Estimated by a model fitted to DFT

At the ML-predicted r2SCAN+rVV10 level, Ta(110) [Im-3m] on a PaIr3(100) [Pm-3m] substrate shows a work of interfacial separation of 5.85 J m⁻².
According to ML-predicted r2SCAN+rVV10, Pd4S(100) [P-421c] on an AlP(110) [F-43m] substrate (remark: this method failed a lab check: work of separation) has a work of interfacial separation of 2.59 J m⁻².
At the ML-predicted r2SCAN+rVV10 level, Ti6Ge5(010) [Ibam] on an AlNbO4(110) [C2/m] substrate (remark: this method failed a lab check: work of separation) shows a work of interfacial separation of 1.5 J m⁻².
At the ML-predicted r2SCAN+rVV10 level, R-3m KNdTe2(10-14) on P-4m2 Si3Ge(112) [diamond structure (110)] shows a work of interfacial separation of 0.75 J m⁻².
According to ML-predicted r2SCAN+rVV10, P63/mmc Ti(10-10) on R-3m Bi2Te2S(0001) (remark: this method failed a lab check: work of separation) has a work of interfacial separation of 2.53 J m⁻².
According to ML-predicted r2SCAN+rVV10, LaBi(100) [Fm-3m] on a BaS3(001) [P-421m] substrate (remark: this method failed a lab check: work of separation) has a work of interfacial separation of 1.45 J m⁻².
According to ML-predicted r2SCAN+rVV10, P63mc ZnO(10-10) on F-43m BP(110) has a work of interfacial separation of 1.3 J m⁻².
At the ML-predicted r2SCAN+rVV10 level, CsPbBr3(100) [Pm-3m] on a SrBi2O4(100) [C2/m] substrate shows a work of interfacial separation of 0.3 J m⁻².